Machine-learning estimates, not calculations

| crystal | theory | remark | result |
|---|---|---|---|
| LuN(100) with a Mo5Si3(100) overlayer | surrogate r²SCAN+rVV10 | this method failed a lab check: work of separation | work per unit area to separate the interface into two free surfaces 2.5 J/m2 |
| bcc W(100) with a LaNi2(100) overlayer | surrogate r²SCAN+rVV10 | - | work per unit area to separate the interface into two free surfaces 4 J/m2 |
| AgAlTe2(101) with an Ag2F(01-11) overlayer | surrogate r²SCAN+rVV10 | this method failed a lab check: work of separation | work per unit area to separate the interface into two free surfaces 0.9 J/m2 |
| KAs(001) with a Ga2Se3(010) overlayer | surrogate r²SCAN+rVV10 | - | work per unit area to separate the interface into two free surfaces 0.8 J/m2 |
| C2/m CoGe(110) on Fm-3m TbTe(100) | surrogate r²SCAN+rVV10 | - | work per unit area to separate the interface into two free surfaces 1.7 J/m2 |
| WSi2(110) with a VRh3(111) overlayer | surrogate r²SCAN+rVV10 | - | work per unit area to separate the interface into two free surfaces 5 J/m2 |
| CuSe2(010) with an YB6(111) overlayer | surrogate r²SCAN+rVV10 | - | work per unit area to separate the interface into two free surfaces 1 J/m2 |
| InSe(0001) (P6_3/mmc) with a TmAu(110) overlayer | surrogate r²SCAN+rVV10 | this method failed a lab check: work of separation | work per unit area to separate the interface into two free surfaces 1.1 J/m2 |
| MnBi(10-10) with a Pt2Ge3(100) overlayer | surrogate r²SCAN+rVV10 | - | work per unit area to separate the interface into two free surfaces 1.9 J/m2 |
| KN3(001) with an Au(111) overlayer | surrogate r²SCAN+rVV10 | this method failed a lab check: work of separation | work per unit area to separate the interface into two free surfaces 0.4 J/m2 |
| IrGe(011) with a SrRuO3(010) overlayer | surrogate r²SCAN+rVV10 | - | work per unit area to separate the interface into two free surfaces 1.8 J/m2 |
| K3AuO(100) with a Nb3Al2C(100) overlayer | surrogate r²SCAN+rVV10 | this method failed a lab check: work of separation | work per unit area to separate the interface into two free surfaces 1.1 J/m2 |
| HfO2(010) (Pbca) with a HoTl(110) overlayer | surrogate r²SCAN+rVV10 | this method failed a lab check: work of separation | work per unit area to separate the interface into two free surfaces 2 J/m2 |
| ZnF2(101) with a TaN(11-20) (P-62m) overlayer | surrogate r²SCAN+rVV10 | this method failed a lab check: work of separation | work per unit area to separate the interface into two free surfaces 1.5 J/m2 |
| Pm-3m ScRh3(111) on Cmcm BaPdS2(110) | surrogate r²SCAN+rVV10 | this method failed a lab check: work of separation | work per unit area to separate the interface into two free surfaces 1.8 J/m2 |
| Pt(111)/BaF2(110) stack | surrogate r²SCAN+rVV10 | this method failed a lab check: a work of adhesion's change between two substrates | reversible work per unit area to separate the interface into two free surfaces 0.5 J/m2 |
| TiSe(10-10) with a Pt5Se4(001) overlayer | surrogate r²SCAN+rVV10 | - | work per unit area to separate the interface into two free surfaces 0.7 J/m2 |
| CuAl(10-1) with a Ru(10-11) overlayer | surrogate r²SCAN+rVV10 | - | work per unit area to separate the interface into two free surfaces 4.4 J/m2 |
| LiCoO2(0001) with a LaPb3(110) overlayer | surrogate r²SCAN+rVV10 | this method failed a lab check: work of separation | work per unit area to separate the interface into two free surfaces 1.2 J/m2 |
| YbHg(110) with a TiRe(100) overlayer | surrogate r²SCAN+rVV10 | - | work per unit area to separate the interface into two free surfaces 3 J/m2 |
| R-3m Y2C(10-14) on P63/mmc NbSe2(0001) | surrogate r²SCAN+rVV10 | - | work per unit area to separate the interface into two free surfaces 2 J/m2 |
| Pd2B(110) with a NiGe(001) overlayer | surrogate r²SCAN+rVV10 | - | work per unit area to separate the interface into two free surfaces 2.4 J/m2 |
| NaI(100) with a BaMg2As2(10-11) overlayer | surrogate r²SCAN+rVV10 | - | work per unit area to separate the interface into two free surfaces 0.4 J/m2 |
| P21/m ZrTe3(001) on P63/mmc RhTe(10-10) | surrogate r²SCAN+rVV10 | - | work per unit area to separate the interface into two free surfaces 0.4 J/m2 |